# Properties predicted by machine learning for possibly hypothetical materials

compound & symmetry & theory & total (electronic + ionic) dielectric constant \\
\hline
K4Ba8SbAs3O4 & Pm, no. 6 & ML-PBE0 & 20 \\
CH2ON4 & P4_12_12, no. 92 & ML-r2SCAN and r2SCAN+rVV10 & 3.7 \\
BiClF2 & P2_1/m, no. 11 & ML-DFT (r2SCAN) & 40 \\
Ti(SO4)2·2H2O & P2_1/c, no. 14 & ML-r2SCAN and r2SCAN+rVV10 & 9 \\
Sn2TiO6 & P2/c, no. 13 & ML-r2SCAN+U and PBEsol+U & 22 \\
Ba2Pb(OH)6 & P2_1/c, no. 14 & ML-r2SCAN+U and HSE06 & 16 \\
K2Al2H2O3 & C2/m, no. 12 & ML-DFT (r2SCAN) & 7 \\
Bi3In5O12 & R-3, no. 148 & ML-DFT (r2SCAN) & 26 \\
In2MgO4 & Cmce, no. 64 & ML-PBE0 & 11 \\
Ba3P4 & Fdd2, no. 43 & ML-r2SCAN and r2SCAN+rVV10 & 16 \\
MgB2C2N2 & P-3m1, no. 164 & ML-DFT (r2SCAN) & 9 \\
AgSCN & C2/c & ML-DFT (r2SCAN) & 8 \\
Y3NiInSe7 & P63 & ML-r2SCAN and HSE06 & 17 \\
Na2TbWO4(PO4) & Ibca, no. 73 & ML-DFT (r2SCAN) & 8 \\
SmY3TiPb3O14 & P2, no. 3 & ML-r2SCAN0 & 22 \\
TaAlO4 & I4_1/amd, no. 141 & ML-hybrid DFT (HSE06) & 18 \\
Cd3IrO6 & R-3c, no. 167 & ML-DFT (r2SCAN) & 22 \\
hodgkinsonite (Zn2MnSiO4(OH)2) & - & ML-r2SCAN+U and HSE06 & 7 \\
CaPSe & P2_1/c, no. 14 & ML-DFT (r2SCAN) & 12 \\
C3H10ClNO3 & P2_12_12_1, no. 19 & ML-r2SCANh & 4.5 \\
Li3CaSbO5 & P-1, no. 2 & ML-DFT (r2SCAN) & 13 \\
PbSb2O4 & P2_1/c, no. 14 & ML-DFT (r2SCAN) & 15 \\
Mo5O12 & Ia-3d & ML-r2SCAN+U and HSE06 & 10 \\
Mg10Mn3O16 & Pmmm, no. 47 & ML-r2SCAN+U, with HSE06's ε∞ & 10 \\
CaMnCrNbO6 & P21 & ML-r2SCAN+U, with HSE06's ε∞ & 23 \\
Mg3As2 & P-3m1 & ML-r2SCAN and r2SCAN+rVV10 & 22 \\
Cs3P2Cl9 & P4_332, no. 212 & ML-r2SCAN and r2SCAN+rVV10 & 8 \\
Cs3Fe3Os4O16 & P-43m & ML-r2SCAN+U and HSE06 & 14 \\
LaYCoAlO6 & C2/m, no. 12 & ML-DFT (r2SCAN) & 21 \\
NaLiBeF4 & P21/c & ML-DFT (r2SCAN) & 5.1 \\
BaAu2SnS4 & C222_1, no. 20 & ML-r2SCAN and r2SCAN+rVV10 & 12 \\
Ba3Rh2O6 & Cmc2_1, no. 36 & ML-PBE0 & 17 \\